Estimated by a model fitted to DFT

| Formula | Functional | Remark | W_sep [J/m²] |
|---|---|---|---|
| I4/mmm TaNi2(001) on P63/mcm Nb5N6(0001) | ML-estimated r2SCAN+rVV10 | - | 2.44 |
| ErMg(100)/TaBO₄(110) | ML-estimated r2SCAN+rVV10 | this method failed a lab check: work of separation | 2.47 |
| PtS(100)/BaSe(100) | ML-estimated r2SCAN+rVV10 | - | 1.16 |
| SrHfO₃(101)/tetragonal BaTiO₃(100) | ML-estimated r2SCAN+rVV10 | - | 3.1 |
| ScB₂(112̄0)/ZnO(112̄0) | ML-estimated r2SCAN+rVV10 | this method failed a lab check: work of separation | 2.88 |
| I4/mmm Th2N2Te(101) on Cmc21 Ag2GeS3(110) | ML-estimated r2SCAN+rVV10 | - | 1.1 |
| Pd(110)/HfIr₃(111) | ML-estimated r2SCAN+rVV10 | - | 4.07 |
| Pm-3m TmAu(100) on Pm-3m Po(100) | ML-estimated r2SCAN+rVV10 | - | 2.25 |
| P21/c Ca3WO6(010) on Pnma LaScO3(001) | ML-estimated r2SCAN+rVV10 | - | 2.62 |
| Pnma SrY2O4(001) on F-43m AlAs(110) | ML-estimated r2SCAN+rVV10 | - | 1.07 |
| NiAs(101̄1)/Au(110) | ML-estimated r2SCAN+rVV10 | - | 2.19 |
| Nb₄O₅(101)/ZrPtGe(001) | ML-estimated r2SCAN+rVV10 | - | 2.9 |